# Learned estimates of DFT results for materials that may not exist

When ZrSi on ZnO(0001) is calculated with ML-r2SCAN, the interface energy is -2.32 J/m².

When the AlGaSb₂(001)–molybdenum disilicide interface is calculated with ML-r2SCAN, the interface energy is 1.87 J/m².

When LaSi on Cd2SeTe(001) is calculated with ML-r2SCAN, the interface energy is -1.22 J/m².

When the InGaAs₂(110)–Re₃B interface is calculated with ML-r2SCAN, the interface energy is 1.79 J/m².

When the germanium(001)–pentamolybdenum trisilicide interface is calculated with ML-r2SCAN, the interface energy is 1.53 J/m².

When the aluminum arsenide (110)–MoIr₃ interface is calculated with ML-r2SCAN, the interface energy is 1.22 J/m².

When the indium phosphide (001)–Hf₂Au interface is calculated with ML-r2SCAN, the interface energy is -0.15 J/m².

When the aluminum arsenide (110)–dinickel silicide interface is calculated with ML-r2SCAN, the interface energy is 1.50 J/m².

We ran ML-r2SCAN on the H-terminated diamond(111)–iron tetraboride interface and found that its interface energy is 1.41 J/m².

When the gallium antimonide (001)–Nb₆C₅ interface is calculated with ML-r2SCAN, the interface energy is 1.35 J/m².

We ran ML-r2SCAN on the cadmium telluride (001)–Yb₃Ge₅ interface and found that its interface energy is 0.03 J/m².

When the aluminum arsenide (110)–RhPb₂ interface is calculated with ML-r2SCAN, the interface energy is 0.71 J/m².

When the germanium(110)–lanthanum monosulfide interface is calculated with ML-r2SCAN, the interface energy is 0.72 J/m².

We ran ML-r2SCAN on the aluminum nitride (0001)–Ti₃Cu₄ interface and found that its interface energy is 1.79 J/m².

When In on 3C-SiC(110) is calculated with ML-r2SCAN, the interface energy is 1.99 J/m².

We ran ML-r2SCAN on MoIr on ZnSe(001) and found that its interface energy is 1.71 J/m².

When TiSb2 on ZnSe(110) is calculated with ML-r2SCAN, the interface energy is 0.72 J/m².

We ran ML-r2SCAN on the diamond(110)–Pd₃P interface and found that its interface energy is 4.40 J/m².

We ran ML-r2SCAN on the cadmium selenide (0001)–lanthanum disilicide interface and found that its interface energy is -1.36 J/m².

We ran ML-r2SCAN on the silicon(110)–Ti₂Pd₃ interface, with interfacial Al and found that its interface energy is 0.03 J/m².

We ran ML-r2SCAN on the O-terminated diamond(111)–ScGa interface and found that its interface energy is -6.61 J/m².

We ran ML-r2SCAN on the aluminum arsenide (001)–YNi interface and found that its interface energy is -0.75 J/m².

When Mg2Er on Ga2AsSb(001) is calculated with ML-r2SCAN, the interface energy is -1.10 J/m².

When the gallium nitride (0001)–RuSb interface is calculated with ML-r2SCAN, the interface energy is 1.66 J/m².

We ran ML-r2SCAN on the cadmium sulfide (0001̄)–platinum silicide interface and found that its interface energy is 0.86 J/m².

We ran ML-r2SCAN on the zinc oxide (0001)–PdBi₂ interface and found that its interface energy is 1.10 J/m².

When Mo3S4 on H-terminated diamond(001) is calculated with ML-r2SCAN, the interface energy is 1.18 J/m².

When the AlGaAs₂(110)–ZrGa₂ interface is calculated with ML-r2SCAN, the interface energy is 0.90 J/m².

When the zinc oxide (0001)–TaNi₂Ga interface is calculated with ML-r2SCAN, the interface energy is 0.04 J/m².

When the silicon(001)–Nb₃Ir interface, with interfacial Be is calculated with ML-r2SCAN, the interface energy is 0.57 J/m².

We ran ML-r2SCAN on the 6H-SiC(0001̄)–PtSn interface and found that its interface energy is 1.33 J/m².

We ran ML-r2SCAN on the zinc telluride (110)–Nb₃Ga₂ interface and found that its interface energy is 1.22 J/m².